* AlAs0.75P0.25/Zn0.875Cd0.125S0.625Te0.375 heterojunction, coherently strained to (110)-oriented GaAs: ML-HSE06 + spin-orbit coupling predicted second layer's gap 1.9 eV